# Output of a DFT surrogate for materials that may not exist

Within ML-r²SCAN, Fe3Pu2BaB3S3 [No. 129] is found to have an interband ε2 at 1.5 eV of 14.8.
VMgNi2Ge2 [P-3m1] was studied in ML-r²SCAN, where its interband ε2 at 1.5 eV equals 20.9.
Within ML-r²SCAN, Re4Zn [C222] is found to have an interband ε2 at 1.5 eV of 36.7.
PdScB4 [No. 55] was studied in ML-r²SCAN, where its interband ε2 at 1.5 eV equals 15.6.
NaPdAgAu [F-43m] was studied in ML-r²SCAN, where its interband ε2 at 1.5 eV equals 14.0.
La3Ta4Ba4 [Immm] was studied in ML-r²SCAN, where its interband ε2 at 1.5 eV equals 23.4.
Within ML-r²SCAN, ScMo2NiP4 [P-3m1] is found to have an interband ε2 at 1.5 eV of 19.9.
Within ML-r²SCAN, Rh2Pt8Cu2Zn16Li [No. 21] is found to have an interband ε2 at 1.5 eV of 21.9.
Ba3Sr13Mn3Zn2Pd3 [Pnma] was studied in ML-r²SCAN, where its interband ε2 at 1.5 eV equals 16.2.
Within ML-r²SCAN, Nb4KO5Cl [No. 123] is found to have an interband ε2 at 1.5 eV of 6.3.
Within ML-r²SCAN, Sc2Au5As [Pbam] is found to have an interband ε2 at 1.5 eV of 25.6.
AuIrRh [No. 59] was studied in ML-r²SCAN, where its interband ε2 at 1.5 eV equals 41.7.
In6MgZn [I4/mmm] was studied in ML-r²SCAN, where its interband ε2 at 1.5 eV equals 32.9.
Within ML-r²SCAN, Sn4Ni4Ba [No. 87] is found to have an interband ε2 at 1.5 eV of 30.1.
Cr47MnC48 [P-62m] was studied in ML-r²SCAN, where its interband ε2 at 1.5 eV equals 26.8.
Within ML-r²SCAN, KSi2C3 [No. 44] is found to have an interband ε2 at 1.5 eV of 1.40.
Within ML-r²SCAN, Mo4P5 [No. 109] is found to have an interband ε2 at 1.5 eV of 18.1.
Within ML-r²SCAN, SnPd2Y3 [No. 123] is found to have an interband ε2 at 1.5 eV of 18.6.
Within ML-r2SCAN+rVV10, Ca2BaAs [No. 63] is found to have an interband ε2 at 1.5 eV of 7.7.
AuPd5P2 [No. 71] was studied in ML-r²SCAN, where its interband ε2 at 1.5 eV equals 21.7.
Within ML-r²SCAN, Os2Fe14In3La3 [No. 216] is found to have an interband ε2 at 1.5 eV of 27.7.
Within ML-r²SCAN, Pt3Pd3IrNi3Al2 [No. 119] is found to have an interband ε2 at 1.5 eV of 35.9.
Hf3ZrTiSi5 [Immm] was studied in ML-r²SCAN, where its interband ε2 at 1.5 eV equals 24.4.
SnAg3Ca4 [No. 166] was studied in ML-r²SCAN, where its interband ε2 at 1.5 eV equals 13.9.
Rh3NiSi4 [No. 44] was studied in ML-r²SCAN, where its interband ε2 at 1.5 eV equals 15.6.
RhNiCuS4 [No. 74] was studied in ML-r²SCAN, where its interband ε2 at 1.5 eV equals 15.5.
Within ML-r²SCAN, Cu6Zn8Al2Ca4Li [No. 115] is found to have an interband ε2 at 1.5 eV of 17.4.
Within ML-r²SCAN, Ga4CuPd2Sr [No. 166] is found to have an interband ε2 at 1.5 eV of 16.1.
ZrSc2Si [No. 123] was studied in ML-r²SCAN, where its interband ε2 at 1.5 eV equals 23.1.
Mo8Sn4AgGa3Ba4 [No. 25] was studied in ML-r²SCAN, where its interband ε2 at 1.5 eV equals 20.5.
Cr3V2B4 [No. 14] was studied in ML-r²SCAN, where its interband ε2 at 1.5 eV equals 28.2.
Within ML-r2SCAN+rVV10, Ga2Rh7As3 [No. 166] is found to have an interband ε2 at 1.5 eV of 23.5.